ML estimates (not calculations)

| formula | space group | system | theory | remark | result |
|---|---|---|---|---|---|
| LiF(001) (rock salt structure)/Pb(111) interface | - | - | ML-r2SCAN+rVV10 | this method failed a lab check | work of separation 0.25 J/m² |
| Ga1 Pt6 Zn1 | No. 123 | - | ML-r2SCAN | - | predicted band gap 0.00 eV |
| Ca1 Cd2 Te3 | No. 9 | Pm substituting for Cd ($\mathrm{Pm_{Cd}}$), in the growth that favours it most | ML-r2SCAN+rVV10 with HSE06 band edges | further charges may be stable | formation energy with Fermi level in mid gap 1.07 eV |
| TiB4 | P31m | - | ML-r2SCAN | - | resistivity at 300 K 26.7 μΩ cm |
| interface between a-Zr$_{0.8}$Ti$_{0.2}$O$_{2}$ and InAs | - | - | ML-r2SCAN with hybrid band edges | a learned potential made the glass; this method failed a lab check | electron barrier 2.59 eV |
| Bi2 Mg1 Mn4 O15 Sc3 | No. 1 | - | ML-HSE06 | - | predicted band gap 1.70 eV |
| cubic SrHg(111)/cubic ZnGa$_{2}$O$_{4}$(110) interface | - | - | ML-r2SCAN+rVV10 | this method failed a lab check | work of separation 1.98 J/m² |
| amorphous Al72Ge28 oxide | - | - | an ML model of a learned potential | - | density 3.25 g/cm³ |
| SrGd3Tb4N8 | I4/mmm | neutral N vacancy, N-rich | ML-r2SCAN | - | formation energy 0.17 eV |
| NiY$_{2}$S$_{4}$ (2L) | - | - | ML-r2SCAN+rVV10 | this method failed a lab check | work of separation 0.340 J/m² |
| Ba4 Bi2 O9 | No. 194 | - | ML-r2SCAN | - | static dielectric constant 17.7 |
| amorphous SnO$_{2}$–Ta$_{2}$O$_{5}$–ZnO (54.8 mol% SnO$_{2}$, 27.4 mol% Ta$_{2}$O$_{5}$, 17.8 mol% ZnO) | - | - | ML-r2SCAN+rVV10 | a learned potential made the glass | density 7.14 g/cm³ |